ScTaCo2Sb2 (scandium tantalum cobalt antimonide) (Pmn21, no. 31) by ML-r2SCAN meta-GGA (remark: without LO-TO splitting) -> ω_max(Γ) 294 cm^-1
ScHgSe2 (scandium mercury selenide) (Pmc21, no. 26) by ML-r²SCAN+rVV10 (remark: without LO-TO splitting) -> ω_max(Γ) 283 cm^-1
aluminium arsenite (Pnn2, no. 34) by ML-r²SCAN+D4 (remark: without LO-TO splitting) -> ω_max(Γ) 869 cm^-1
BeZnSn2O6 (P-1) by ML-r²SCANh (remark: without LO-TO splitting) -> ω_max(Γ) 839 cm^-1
Tl2ZnH4C10O9 (C2/c, no. 15) by ML-r2SCAN meta-GGA (remark: without LO-TO splitting) -> ω_max(Γ) 3057 cm^-1
ZrV2O5 (zirconium vanadium oxide) (C2/c, no. 15) by ML-r²SCAN+U (remark: without LO-TO splitting) -> ω_max(Γ) 735 cm^-1
La6Ag9As19 (lanthanum silver arsenide) (P3, no. 143) by ML-r2SCAN meta-GGA (remark: without LO-TO splitting) -> ω_max(Γ) 245 cm^-1
NiCoTe2O6 (C2, no. 5) by ML-r²SCAN+U (remark: without LO-TO splitting) -> ω_max(Γ) 746 cm^-1